Machine-learning estimates, not calculations

* α-quartz GeO2 in P3121, complex of a Mg_Ge substitution and Sr in place of one Ge atom: ML-predicted HSE06 (remark: shallow levels aren't counted) transition level above valence band (-1/-2) 3.34 eV
* hexagonal La2O3, complex of fluorine replacing an oxygen atom and tin replacing a lanthanum atom: estimated HSE06 (remark: shallow levels aren't counted) ε(-2/-4) − E_V 4.97 eV
* quartz (SiO2) in P3221, interstitial H next to interstitial N: ML-HSE06 (remark: shallow levels aren't counted) transition level above valence band (+1/0) 1.51 eV
* 4H-SiC, F in place of one C atom next to S substituting for C: surrogate HSE06 (remark: shallow levels aren't counted) transition level above valence band (+2/+1) 2.04 eV
* SiGe, ordered as zinc blende (the real alloy is random), Zr_Si-V_Si pair: ML-predicted HSE06 (remark: shallow levels aren't counted) ε(-1/-2) referenced to the valence band edge 0.75 eV
* ferroelectric orthorhombic HfO2, Cd on Hf's site next to Mo on Hf's site: ML-predicted HSE06 (remark: shallow levels aren't counted) ε(+1/0) − E_V 0.85 eV
* β-Ga2O3, complex of Sb at a Ga site and a V_O vacancy: surrogate HSE06 (remark: shallow levels aren't counted) transition level above valence band (+1/0) 3.43 eV
* cubic Y2O3 in Ia-3, C on O's site next to Hf on Y's site: surrogate HSE06 (remark: shallow levels aren't counted) +3/+2 ionization level above the VBM 2.65 eV
* monoclinic ZrO2, extra, interstitial nickel atom beside tungsten in place of one zirconium atom: estimated HSE06 (remark: shallow levels aren't counted) ε(+4/+3) referenced to the valence band edge 1.81 eV
* beta-Si3N4, nearest-neighbor pair of C at a Si site and substitutional Ba on the Si sublattice: ML-estimated HSE06 (remark: shallow levels aren't counted) position of the 0/-1 level above the VBM 1.97 eV
* InGaZnO4 in P2/m, O substituting for Ga paired with substitutional Sr on the Zn sublattice, an ordered alloy: ML-predicted HSE06 (remark: shallow levels aren't counted) +2/+1 ionization level above the VBM 0.53 eV
* bixbyite In2O3 in Ia-3, Ga_O-Sn_In complex: estimated HSE06 (remark: shallow levels aren't counted) +4/+2 thermodynamic level (from VBM) 1.56 eV